Surrogate-model predictions

When the interface between Cr(110) and TaN-terminated TaN(0001) (ε-TaN type) is calculated with surrogate r²SCAN+rVV10 (remark: this method has passed no lab check, and failed one on pairs that react), the work of separation is 3.61 J/m2. When rhombohedral MgB9N(0001) on top of rhombohedral MoS2(0001) is calculated with surrogate r²SCAN+rVV10, the work of separation is 0.72 J/m2. We ran surrogate r²SCAN+rVV10 on P63/mmc GaS(0001) on Fm-3m Li2O(111) and found that its work of separation is 0.25 J/m2. When pyrite-type PdAs2(110) on top of cubic LuPd(110) is calculated with surrogate r²SCAN+rVV10, the work of separation is 2.66 J/m2. We ran surrogate r²SCAN+rVV10 on bcc Ta(100) on top of trigonal CaZn2As2(10-11) (remark: this method failed a lab check: work of separation) and found that its work of separation is 2.1 J/m2. When the interface between Al(001) and zircon-structured ZrSiO4(100) is calculated with surrogate r²SCAN+rVV10 (remark: this method failed a lab check: a work of adhesion's change between two substrates), the work of separation is 1.02 J/m2. We ran surrogate r²SCAN+rVV10 on MAX-phase Ti2AlN(0001) on top of tetragonal CoGa3(111) and found that its work of separation is 4.1 J/m2. When orthorhombic Ru2Si(010) on top of post-perovskite CaPtO3(110) is calculated with surrogate r²SCAN+rVV10 (remark: this method failed a lab check: work of separation), the work of separation is 3.46 J/m2. We ran surrogate r²SCAN+rVV10 on hexagonal Pd2Si(11-21) on top of hexagonal CuScO2(10-10) (remark: this method failed a lab check: work of separation) and found that its work of separation is 1.08 J/m2. We ran surrogate r²SCAN+rVV10 on tetragonal TaO2(110) on top of orthorhombic Ba2ZnSb2(010) (remark: this method failed a lab check: work of separation) and found that its work of separation is 0.83 J/m2. When monoclinic As2Te3(201) on top of tetragonal HfO2(001) is calculated with surrogate r²SCAN+rVV10, the work of separation is 0.28 J/m2. When C49 ZrSi2(010) on top of cubic TlBr(110) is calculated with surrogate r²SCAN+rVV10 (remark: this method failed a lab check: work of separation), the work of separation is 1.18 J/m2.